Estimates for ideal, clean interfaces

{"compound": "La(111) deposited on VN(110)", "method": "estimated r2SCAN+rVV10", "remark": "this method has passed no lab check, and failed one on pairs that react", "work of separation [J/m²]": 3.21}
{"compound": "CuZn(110) deposited on Ta-ended Ta2AlC(0001)", "method": "estimated r2SCAN+rVV10", "remark": "this method has passed no lab check, and failed one on pairs that react", "work of separation [J/m²]": 3.95}
{"compound": "NbC(100) on BiTi8O7(010)", "method": "estimated r2SCAN+rVV10", "work of separation [J/m²]": 2.04}
{"compound": "ScSi(001) on CuS(0001)", "method": "estimated r2SCAN+rVV10", "work of separation [J/m²]": 2.07}
{"compound": "Sr2Si(100) on rhombohedral Ga2O3(10-11)", "method": "estimated r2SCAN+rVV10", "work of separation [J/m²]": 2.13}
{"compound": "P21/c La2Si2O7(001) on C2/m Al2O3(100)", "method": "estimated r2SCAN+rVV10", "work of separation [J/m²]": 0.99}
{"compound": "Al(001) deposited on TaN-ended ε-TaN-type TaN(11−21)", "method": "estimated r2SCAN+rVV10", "remark": "this method has passed no lab check, and failed one on pairs that react", "work of separation [J/m²]": 2.49}
{"compound": "Ga(010) on Pb-ended PbTiO3(100) (tetragonal perovskite structure)", "method": "estimated r2SCAN+rVV10", "remark": "this method failed a lab check: a work of adhesion's change between two substrates", "work of separation [J/m²]": 0.55}
{"compound": "NaBr(100) on orthorhombic BaTiO3(010)", "method": "estimated r2SCAN+rVV10", "work of separation [J/m²]": 0.43}
{"compound": "I4/mcm Co2B(101) on P63/mcm Hf5Ge3(0001)", "method": "estimated r2SCAN+rVV10", "work of separation [J/m²]": 3.72}
{"compound": "Pnma Ni3B(001) on P-6m2 WC(10-11)", "method": "estimated r2SCAN+rVV10", "work of separation [J/m²]": 4.74}
{"compound": "Pb(111) on Nb3Pt(111)", "method": "estimated r2SCAN+rVV10", "work of separation [J/m²]": 2.59}
{"compound": "Ra(100) on NaAlF4(010)", "method": "estimated r2SCAN+rVV10", "remark": "this method failed a lab check: work of separation", "work of separation [J/m²]": 0.27}
{"compound": "CaGeN2(110) on BaSi2O5(100)", "method": "estimated r2SCAN+rVV10", "work of separation [J/m²]": 0.69}
{"compound": "LaPb3(110) on cubic SrZrO3(110)", "method": "estimated r2SCAN+rVV10", "remark": "this method failed a lab check: work of separation", "work of separation [J/m²]": 1.13}
{"compound": "Fm-3m ZrC(100) on P4132 Mo3Al2C(110)", "method": "estimated r2SCAN+rVV10", "work of separation [J/m²]": 3.13}